Am2SrRuSe6 (11-2) surface (#14) / ML-r2SCAN / surface energy: 0.53 J/m²
lithium zinc silicate (010) surface (#7) / ML-r2SCAN / surface energy: 0.88 J/m²